Approximate values from a learned model for materials that may not exist (not first-principles results).

When Ba2Ir2ZnAl intermetallic in Ibam is calculated with ML-r²SCAN, the bulk modulus B0 is 42.5 GPa. When CsRbSCl6 in C2 is calculated with ML-r2SCAN+rVV10, the bulk modulus B0 is 12.3 GPa.